Estimates, from a fitted model

Columns: ML-estimated fundamental band gap [electron volts]; ML-estimated enthalpy of formation ΔH_f [eV/atom]; ML-estimated bulk modulus K [GPa]; ML-estimated Debye temperature [kelvin]; ML-estimated volume per atom V₀ [Å³]
HfK2S6Te (R3), 2.1 -1.09 25.2 210 26.1
Dy0.12Er1.88ZnS2O14Te2, 4.6 -2.12 56 310 13.51
potassium barium niobium sulfide (KBa2Nb3S10), 1.6 -1.49 39.8 250 24.3
Li2SrTiS4, 2.6 -1.73 40.3 320 20.7
Rb2Sn0.95Yb0.05Br3Cl3, 2.9 -1.60 12.3 130 31.7
NaMo2PO8, 2.0 -2.20 47.0 400 13.16
bismuth platinum oxide (Bi6PtO12), 1.6 -1.11 72 240 15.03
Ni(GeP)3, 0.74 -0.25 93 430 17.65
barium sodium tin oxide (BaNa2SnO4), 3.7 -2.22 67 340 15.68
Rb2Pd3S4 (Fmmm), 1.7 -0.80 24.6 170 24.5
As2Nb2O11Sr, 3.3 -2.38 64 410 14.08
rubidium nickel palladium bromide (Rb3Ni3Pd2Br13), 1.5 -1.02 16.2 140 29.1
cesium copper palladium fluoride (Cs2Cu3PdF12), 2.7 -2.11 29.0 220 15.85
silver calcium titanium selenide (Ag2CaTi2Se11), 0.9 -0.77 39.8 210 23.7
Ca0.9Cd0.1LaCuSe3, 2.0 -1.70 52 230 24.3
indium oxide chloride, 4.1 -1.70 37.2 240 19.05
InAs0.13Sb0.87, 0.13 -0.16 49.0 210 33.3
Ge0.1Pb0.9Se0.71S0.29, 0.32 -0.48 48.7 170 27.6
CaCs2GeTe4, 1.5 -1.02 14.9 120 40.0
silver bismuth strontium selenide (AgBi3SrSe6), 0.63 -0.62 44.7 180 27.6
Yb0.7482Ho0.0478Sc0.199Eu0.005PO4, 4.1 -3.27 131 500 11.91
Cl2CoF6N2, 3.6 -0.99 11.2 190 16.27
Gd2Rb2Sb2Se9, 1.4 -1.12 25.4 170 29.7
Na2CdSn2S6, 2.6 -0.80 23.7 200 25.9